These calculated values have been blurred a little, so none is exact.

Approximate r2SCAN predicts the grain boundary segregation free energy for a solid solution of fluorine in nickel at a temperature of 700 K to be about -1.46 eV.
For a solid solution of rhenium in silver at a temperature of 500 K, the approximate r2SCAN grain boundary segregation free energy is -0.17 eV.
For a solid solution of tin in silver at a temperature of 500 K, the grain boundary segregation free energy expected from approximate r2SCAN is about -0.13 eV.
The value we adopt for the approximate r2SCAN grain boundary segregation free energy of a solid solution of zirconium in ruthenium at a temperature of 850 K is -0.54 eV.
According to approximate r2SCAN, the grain boundary segregation free energy for a solid solution of ruthenium in platinum at a temperature of 750 K equals about 0.1 eV.
As for a solid solution of tin in tungsten at a temperature of 550 K, the grain boundary segregation free energy with approximate r2SCAN comes out at -1.4 eV.
Here the grain boundary segregation free energy for a solid solution of cadmium in tantalum at a temperature of 550 K is given by approximate r2SCAN as about -0.4 eV.
Estimated grain boundary segregation free energy for a solid solution of rhenium in palladium at a temperature of 450 K (approximate r2SCAN): -0.4 eV.
Q: What is the approximate r2SCAN grain boundary segregation free energy for a solid solution of boron in aluminum at a temperature of 600 K? A: about -0.89 eV.
The approximate r2SCAN data give the grain boundary segregation free energy for a solid solution of ruthenium in tantalum at a temperature of 700 K as about -0.12 eV.
When a solid solution of silicon in tungsten at a temperature of 900 K is treated with approximate r2SCAN, the grain boundary segregation free energy is -1.46 eV.
With the approximate r2SCAN functional, the grain boundary segregation free energy for a solid solution of strontium in iridium at a temperature of 750 K works out to about -2.4 eV.
For a solid solution of gold in tantalum at a temperature of 650 K, approximate r2SCAN gives the grain boundary segregation free energy as -0.4 eV.
Approximate r2SCAN | a solid solution of thallium in tantalum at a temperature of 750 K | grain boundary segregation free energy | about -0.75 eV
For a system consisting of a solid solution of beryllium in iridium at a temperature of 900 K, the approximate r2SCAN grain boundary segregation free energy is about -0.5 eV.
The approximate r2SCAN prediction for the grain boundary segregation free energy of a solid solution of bromine in nickel at a temperature of 500 K is about -1.46 eV.
If you need the grain boundary segregation free energy for a solid solution of sodium in aluminum at a temperature of 400 K, approximate r2SCAN gives -0.8 eV.
